Surrogate-model predictions for possibly hypothetical materials (not first-principles results)

When H17Rh2C18N3O12 (P-1) is calculated with ML-r²SCAN+rVV10, the elastic constant (C13) is 16 GPa. We ran ML-r²SCAN on Zr4GaBa2Ni (P-6m2) and found that its elastic constant (C13) is 24 GPa.